Rough figures, taken from calculations and perturbed at random

Formula, Space group, System, Theory, Remark, Result
Si2N2O, Cmc21, F on O's site next to O on N's site, approximate HSE06 hybrid DFT, -, charge-state transition level (2+/0) referenced to the VBM 2.17 eV
magnesium oxide, -, complex formed by a missing O atom and Ga at the Mg position, approximate HSE06 hybrid DFT, -, E_b for Ga_Mg (q = -1) + v_O (q = 0) -> (Ga_Mg–v_O) (q = -1) (positive = bound) 0.66 eV
alpha-alumina, -, complex formed by Cu in an interstitial position and Ga at the Al position, approximate HSE06 hybrid DFT, -, E_b for Ga_Al (q = 0) + Cu_i (q = +1) -> (Ga_Al–Cu_i) (q = +1) (positive = bound) 0.21 eV
ferroelectric orthorhombic hafnium oxide, -, complex formed by Ti at the Hf position and C at the O position, approximate HSE06 hybrid DFT, -, charge-state transition level (2+/2−) referenced to the VBM 3.19 eV
cubic BAs, F-43m, As on B's site next to Be on B's site, approximate HSE06 hybrid DFT, -, charge-state transition level (0/1−) referenced to the VBM 1.39 eV
silicon, -, complex formed by Na in an interstitial position and substitutional Au, approximate HSE06 hybrid DFT, -, E_b for Au_Si (q = 0) + Na_i (q = +1) -> (Au_Si–Na_i) (q = +1) (positive = bound) 0.52 eV
rutile SnO2, P42/mnm, In on Sn's site next to Zn on Sn's site, approximate HSE06 hybrid DFT, the host may rearrange around In_Sn–Zn_Sn(-1), E_b for In_Sn (q = -1) + Zn_Sn (q = 0) -> (In_Sn–Zn_Sn) (q = -1) (positive = bound) 0.22 eV
α-quartz silica, P3221, complex formed by Hf at the Si position and C at the O position, approximate HSE06 hybrid DFT, C_O–Hf_Si(-1) has rearranged away from the named sites, E_b for C_O (q = -1) + Hf_Si (q = 0) -> (C_O–Hf_Si) (q = -1) (positive = bound) 0.64 eV
monoclinic ordered Hf0.5Zr0.5O2, Pc, "complex formed by a missing O atom and Al at the Hf position, long-range-ordered alloy", approximate HSE06 hybrid DFT, -, charge-state transition level (0/1−) under the CBM 0.8 eV
α-quartz germanium dioxide, -, "interstitial P (P_i) diffusion, charge state -1", approximate r2SCAN meta-GGA, "In r2SCAN a form with the displaced host atom further from the guest, or the host further rearranged, lies up to 0.3 eV below the lowest compact form", migration barrier in all three dimensions 2.34 eV
zinc telluride, -, complex formed by a missing Zn atom and N at the Te position, approximate HSE06 hybrid DFT, N_Te–v_Zn(+2) can rearrange into a lower defect; the host may rearrange around N_Te–v_Zn(+2); N_Te–v_Zn can rearrange into a lower defect, E_b for E_F at the VBM (positive = bound) 0.91 eV
molybdenite (molybdenum disulfide), P63/mmc, complex formed by P at the S position and C at the S position, approximate HSE06 hybrid DFT, -, E_b for neutral pair from neutral constituents (positive = bound) 0.54 eV